Properties predicted by machine learning for possibly hypothetical materials.

We ran ML-HSEsol on Ca5Pb2SnCl16 [Cm] (remark: without LO-TO splitting) and found that its maximum zone-center phonon frequency (no LO-TO splitting) is 282 1/cm. We ran ML-r2SCAN meta-GGA on Cu3Au-type Rh$_3$Hf (remark: without LO-TO splitting) and found that its maximum zone-center phonon frequency (no LO-TO splitting) is 212 1/cm. We ran ML-r2SCAN meta-GGA on RbCdCO$_3$F [P$\bar{6}$c2] (remark: without LO-TO splitting) and found that its maximum zone-center phonon frequency (no LO-TO splitting) is 1471 1/cm. We ran ML-r²SCANh on Al$_4$Sr$_6$SbP$_{16}$ [C2/c] (remark: without LO-TO splitting) and found that its maximum zone-center phonon frequency (no LO-TO splitting) is 497 1/cm. When trigonal BaCaCr₂O₈ [P-3m1, trigonal] is calculated with ML-r2SCAN meta-GGA (remark: without LO-TO splitting), the maximum zone-center phonon frequency (no LO-TO splitting) is 996 1/cm. We ran ML-r²SCAN+U on MgMnF4 [C2/c] (remark: without LO-TO splitting) and found that its maximum zone-center phonon frequency (no LO-TO splitting) is 510 1/cm. When EuO$_2$H$_2$I [Pnma] is calculated with ML-r²SCAN+rVV10 (remark: without LO-TO splitting), the maximum zone-center phonon frequency (no LO-TO splitting) is 3600 1/cm. When LiGe$_2$As$_3$ [Cmc2$_1$] is calculated with ML-r²SCANh (remark: without LO-TO splitting), the maximum zone-center phonon frequency (no LO-TO splitting) is 375 1/cm. When HfMgS$_3$ [C2/m] is calculated with ML-r2SCAN meta-GGA (remark: without LO-TO splitting), the maximum zone-center phonon frequency (no LO-TO splitting) is 366 1/cm. When Th$_6$La$_3$Te$_2$As$_9$Se [P$\bar{1}$] is calculated with ML-r²SCAN+rVV10 (remark: without LO-TO splitting), the maximum zone-center phonon frequency (no LO-TO splitting) is 197 1/cm. We ran ML-r²SCAN+U+rVV10 on InCoCeCl$_6$ [Pnn2] (remark: without LO-TO splitting) and found that its maximum zone-center phonon frequency (no LO-TO splitting) is 290 1/cm. We ran ML-r2SCAN meta-GGA on RhCuSiS$_4$ [Imma] (remark: without LO-TO splitting) and found that its maximum zone-center phonon frequency (no LO-TO splitting) is 462 1/cm.